Rough figures, taken from calculations and perturbed at random

{"formula": "4H-SiC", "case": "V_C-H_i pair", "xc": "approximate HSE06", "+1/0 level relative to the VBM [eV]": 2.36}
{"formula": "wurtzite GaN", "sg": "P63mc", "case": "Ge replacing a Ga atom next to Mn in place of one Ga atom", "xc": "approximate HSE06", "(+2/+1) level measured from the valence band maximum [eV]": 0.48}
{"formula": "alpha-Al2O3", "sg": "R-3c", "case": "Y at an Al site paired with a H interstitial", "xc": "approximate HSE06", "thermodynamic charge transition level (+1/-1) from the valence band [eV]": 5.53}
{"formula": "anatase (TiO2)", "case": "Mg_Ti-Mg_Ti pair", "xc": "approximate HSE06", "remark": "the host may rearrange around Mg_Ti–Mg_Ti(0); the host may rearrange around Mg_Ti–Mg_Ti(-1)", "position of the 0/-1 level above the VBM [eV]": 1.01}
{"formula": "bulk 2H-MoS2", "case": "vacancy of Mo next to a vacancy of S", "xc": "approximate HSE06", "remark": "v_Mo–v_S(-3) may not be converged", "thermodynamic -2/-3 level above the valence band [eV]": 1.46}
{"formula": "rutile SnO2", "case": "N substituting for O next to a Sb atom occupying a Sn site", "xc": "approximate HSE06", "remark": "N_O–Sb_Sn(+6) may not be converged; the host may rearrange around N_O–Sb_Sn(+6)", "ε(+6/+1) − E_V [eV]": 0.86}
{"formula": "monoclinic HfO2", "sg": "P21/c", "case": "Mg_Hf-Sn_Hf complex", "xc": "approximate HSE06", "remark": "the host may rearrange around Mg_Hf–Sn_Hf(+2); the host may rearrange around Mg_Hf–Sn_Hf(+1); a lower state of Mg_Hf–Sn_Hf(+1) may be missing", "(+2/+1) level measured from the valence band maximum [eV]": -0.23}
{"formula": "wurtzite ZnO", "sg": "P63mc", "case": "Li interstitial and a single Cu atom replacing Zn side by side", "xc": "approximate HSE06", "E(+1/0) − E_VBM [eV]": 1.74}